Estimates for ideal, clean interfaces

the W(110) [Im-3m]/MgGeAs2(001) [I-42d] interface was studied in surrogate r2SCAN+rVV10 (remark: this method failed a lab check: work of separation), where its work of separation equals 2.91 J/m².
Ir(111) on C-ended Ti3AlC(111) (antiperovskite structure) was studied in surrogate r2SCAN+rVV10 (remark: this method has passed no lab check, and failed one on pairs that react), where its work of separation equals 5.13 J/m².
Within surrogate r2SCAN+rVV10, the W(100) [Im-3m]/ZnSiAs2(110) [I-42d] interface (remark: this method failed a lab check: work of separation) is found to have a work of separation of 3.33 J/m².
Fm-3m PbF2(111) on Fm-3m KF(100) was studied in surrogate r2SCAN+rVV10, where its work of separation equals 0.43 J/m².